# Output of a DFT surrogate for known or invented materials

With ML-r2SCAN+rVV10 with HSE06 band edges, we obtain for Se-site Ca (Ca$_{\mathrm{Se}}$) in tetragonal GeSe$_{2}$ (I4$_{1}$/acd) (under the most favorable growth conditions for the defect) (remark: further charges may be stable) an E$_{form}$ (E$_{F}$ at midgap) of 2.07 eV.
With ML-r2SCAN+rVV10, we obtain for tetragonal AgAl$_{5}$S$_{8}$ (P$\bar{4}$2m) (absolute temperature 300 K) a lattice thermal conductivity without isotope scattering of 3.7 W m⁻¹ K⁻¹.